Q: What does ML-DFT (r2SCAN) give for orthorhombic Fe₄Ir₅La₂ [No. 69]?
A: The lowest-energy plasmon is 13.1 eV.

Q: What does ML-DFT (r2SCAN) give for tetragonal NbPt₅Sb₄ [No. 107]?
A: The interband contribution to ε2 at 1.5 eV is 33.5.

Q: What does ML-hybrid DFT (HSE06) give for rhombohedral Bi₂Ge₄S₃Se₈ [No. 148]?
A: The refractive index is 2.68.

Q: What does ML-DFT (r2SCAN) give for tetragonal FeMo₃NiRhV₆W [No. 119]?
A: The logarithmic derivative of the magnetic moment with respect to volume is 3.16.

Q: What does ML-DFT (r2SCAN) give for Y2Au4GaAl [P-3m1]?
A: The C_abs/V of a small sphere in water (400–700 nm) is 20.5 μm²/μm³.

Task: estimate the ML-r2SCAN+rVV10 shifted to the HSE06 gap result for orthorhombic Ca₅P₄ [No. 62].
Answer: RI at 589 nm (along c) 3.24

Q: What does ML-DFT (r2SCAN) give for monoclinic Fe₃MnNi₉V₁₂ [No. 8]?
A: The Debye temperature TD is 470 K.

Task: estimate the ML-DFT (r2SCAN) result for K2Pd(SeO4)2 [P-1] (at 300 K).
Answer: mode-heat-capacity-weighted average anharmonic linewidth as a percentage of frequency 6.02